Machine-learning estimates, not calculations

rock-salt MgO, substitutional Al on the Mg sublattice next to a Fe_i interstitial by ML-predicted HSE06 → binding energy (Fermi level at the valence band's top) -1.12 eV
sinoite (Si2N2O), zirconium in place of one silicon atom next to a V_N vacancy by ML-estimated HSE06 → binding energy of the neutral pair 1.42 eV
rutile TiO2 [P42/mnm], C_O-V_O complex by surrogate HSE06 → defect-pair binding energy for C_O(0) + v_O(+2) → C_O–v_O(+2) 0.58 eV
hexagonal La2O3, 1NN complex of the Te_O substitutional defect with a single Hf atom replacing La by ML-estimated HSE06 → energy lowering upon pairing, Hf_La(-1) + Te_O(-2) → Hf_La–Te_O(-3) 1.04 eV
wurtzite GaN [P63mc], interstitial N next to interstitial vanadium (V, which isn't a vacancy) by ML-estimated hybrid DFT (HSE06) → binding energy of the complex ((N_i–vanadium_i)^••• from N_i^• + vanadium_i^••, energy released on pairing) 0.6 eV
4H-SiC, nearest-neighbor pair of a Ge_Si substitution and Cu substituting for C by ML-HSE06 → binding energy (positive if they attract) (Cu_C(+1) + Ge_Si(0) → Cu_C–Ge_Si(+1)) 0.19 eV
CuAu-I ordered InGaAs2, nearest-neighbour configuration of W occupying one In site and an empty In lattice site, an ordered alloy by surrogate HSE06 → reaction energy gain for W_In(+1) + v_In(-2) → W_In–v_In(-1) 1.05 eV
bixbyite In2O3, nearest-neighbour pair of one F atom in place of a host O atom and O at an interstitial site by ML-estimated HSE06 → binding energy (positive if they attract) (between neutral defects) 0.34 eV
zinc-blende SiGe [F-43m], one N atom in place of a host Si atom immediately neighbouring the Pd-on-Si substitution, an ordered alloy by estimated HSE06 → charge-conserving binding energy for N_Si(-1) + Pd_Si(-1) → N_Si–Pd_Si(-2) 0.26 eV
bulk 2H-WS2, first-neighbour pair formed by a single Al atom replacing W and the Mo-on-W substitution by estimated HSE06 → charge-neutral pair binding energy -0.15 eV
HfZrO4 [Pc], Ge in place of one Hf atom next to Y substituting for Hf, an ordered alloy by ML-HSE06 → binding energy (positive if they attract) (between neutral defects) 0.44 eV
c-Si, La on Si's site next to interstitial Cr by surrogate HSE06 → equilibrium binding energy at mid-gap 0.89 eV